ML-r2SCAN predicts that niobium-tin on a Ga2AsSb(001) substrate has an interface energy per unit area of 0.52 J/m².
ML-r2SCAN predicts that vanadium digermanide on a cadmium selenide (0001) substrate has an interface energy per unit area of 0.94 J/m².
ML-r2SCAN predicts that YNi3 on a zinc selenide (001) substrate has an interface energy per unit area of -0.58 J/m².
ML-r2SCAN predicts that Pt2Ga3 on a silicon(110) substrate, with interfacial Te has an interface energy per unit area of 0.72 J/m².
ML-r2SCAN gives BaSi6 on a silicon(111) substrate an interface energy per unit area of 0.14 J/m².
ML-r2SCAN predicts that LaRu2 on a gallium arsenide (110) substrate has an interface energy per unit area of -1.36 J/m².
ML-r2SCAN predicts that NiGa on a zinc telluride (001) substrate has an interface energy per unit area of 1.02 J/m².
ML-r2SCAN gives niobium on an AlGaSb2(110) substrate an interface energy per unit area of 0.52 J/m².
ML-r2SCAN gives ruthenium dioxide on a zinc selenide (110) substrate an interface energy per unit area of -0.08 J/m².
ML-r2SCAN gives lanthanum monosilicide on a cadmium telluride (001) substrate an interface energy per unit area of -0.75 J/m².
ML-r2SCAN predicts that Au2Ga on an indium arsenide (100) substrate has an interface energy per unit area of 0.41 J/m².
ML-r2SCAN gives ScPt3 on a β-Ga2O3(001) substrate an interface energy per unit area of 0.56 J/m².